{"compound": "Lu2Mn2O5", "space_group": "Cm", "method": "ML-r2SCAN+U", "m_e* [mₑ]": 0.4}
{"compound": "AgAlTeS", "space_group": "I212121", "method": "ML-r2SCAN+rVV10", "m_e* [mₑ]": 0.21}
{"compound": "C₅H₁₂N₈O₈", "space_group": "I-4, tetragonal", "method": "ML-r²SCAN", "m_e* [mₑ]": 11}
{"compound": "alpha-Li₃BN₂", "method": "ML-r²SCAN", "m_e* [mₑ]": 0.7}
{"compound": "BaCa₆Mg₃Sn₂Si₆O₂₄", "space_group": "Cm, monoclinic", "method": "ML-r2SCAN+rVV10", "m_e* [mₑ]": 1.6}
{"compound": "CaV2CoPO7", "space_group": "P-1", "method": "ML-r2SCAN, without spin-orbit coupling, over all directions", "m_e* [mₑ]": 16}
{"compound": "RaMn₂F₆", "space_group": "P-31m, trigonal", "method": "ML-r2SCAN+U", "m_e* [mₑ]": 0.5}
{"compound": "Ca₂LaMn₄FeAgO₁₁", "space_group": "P3, trigonal", "method": "ML-r2SCAN+U", "m_e* [mₑ]": 1.2}
{"compound": "Be2Sr3CaS6", "space_group": "C2/m", "method": "ML-r2SCAN+rVV10", "m_e* [mₑ]": 0.5}
{"compound": "Ag₂SrSnSe₃S", "space_group": "Cm, monoclinic", "method": "ML-r2SCAN+rVV10", "m_e* [mₑ]": 0.19}
{"compound": "Ra2CuSrO4", "space_group": "P4/mmm", "method": "ML-r²SCAN", "m_e* [mₑ]": 1.6}
{"compound": "Ba₂ZnNpO₆", "space_group": "Fm-3m, cubic", "method": "ML-r²SCAN", "m_e* [mₑ]": 14}
{"compound": "Al₇SiSe₄O₇", "space_group": "R32, rhombohedral", "system": "carriers: electrons", "method": "ML-HSE06 with spin-orbit coupling where it matters, over all directions", "m_e* [mₑ]": 0.9}
{"compound": "Na₃BiSc₂Te₆", "space_group": "C2/m, monoclinic", "method": "ML-r²SCAN", "m_e* [mₑ]": 1.2}
{"compound": "C14H16N8O4Pt", "space_group": "P-1", "method": "ML-r2SCAN+rVV10", "m_e* [mₑ]": 6}
{"compound": "Ca₄ReN₅", "space_group": "I4, tetragonal", "method": "ML-r²SCAN", "m_e* [mₑ]": 2.3}
{"compound": "GdZrF₇", "space_group": "P2₁, monoclinic", "method": "ML-r²SCAN", "m_e* [mₑ]": 16}
{"compound": "Y3AlTlF13", "space_group": "R3m", "method": "ML-r²SCAN", "m_e* [mₑ]": 2.1}
{"compound": "Li₃Gd(BO₃)₂", "space_group": "P2₁/c, monoclinic", "method": "ML-r2SCAN+U", "m_e* [mₑ]": 16}
{"compound": "FrLiHgSe₂", "space_group": "I-4m2, tetragonal", "method": "ML-r2SCAN+rVV10", "m_e* [mₑ]": 0.17}
{"compound": "Cs₈Mg₃SiMoP₄N₄", "space_group": "C222, orthorhombic", "method": "ML-r2SCAN+rVV10", "m_e* [mₑ]": 1.0}
{"compound": "CaIn2S4", "space_group": "Fd-3m", "method": "ML-r²SCAN", "m_e* [mₑ]": 0.3}
{"compound": "LiSr₂IO₆", "space_group": "R3, rhombohedral", "method": "ML-r²SCAN", "m_e* [mₑ]": 0.7}
{"compound": "Fr4Eu3Np6U2Cl36", "space_group": "Cm", "method": "ML-r2SCAN+U+rVV10", "m_e* [mₑ]": 12}
{"compound": "Ta₂WMo₂O₁₄", "space_group": "P1, triclinic", "method": "ML-r2SCAN+rVV10", "m_e* [mₑ]": 1.1}
{"compound": "BaAl2O4", "space_group": "P63/mcm", "method": "ML-r²SCAN", "m_e* [mₑ]": 0.5}
{"compound": "BaSrCu₂O₄", "space_group": "Amm2, orthorhombic", "method": "ML-r²SCAN", "m_e* [mₑ]": 2.3}
{"compound": "Na5PuO6", "space_group": "C2/m", "method": "ML-r²SCAN", "m_e* [mₑ]": 16}
{"compound": "RaSr₂Sb₂", "space_group": "P-3m1, trigonal", "method": "ML-r2SCAN+rVV10", "m_e* [mₑ]": 0.6}
{"compound": "AgTeS₂O₈", "space_group": "C2/m, monoclinic", "method": "ML-r2SCAN+rVV10", "m_e* [mₑ]": 5}
{"compound": "CoTc₂O₈", "space_group": "P-3m1, trigonal", "method": "ML-r2SCAN+U", "m_e* [mₑ]": 4}
{"compound": "MgMnMo₂O₆", "space_group": "Cm, monoclinic", "method": "ML-r2SCAN+U", "m_e* [mₑ]": 5}